Output of a DFT surrogate for possibly hypothetical materials (not calculations).

compound & symmetry & theory & result \\
\hline
barium vanadium molybdenum oxide BaVMoO₆ & C2, monoclinic & ML-r²SCAN+U & bulk modulus 92 GPa \\
PtGe2 on GaSb(001) & - & ML-r²SCAN & interface energy 0.50 J/m² \\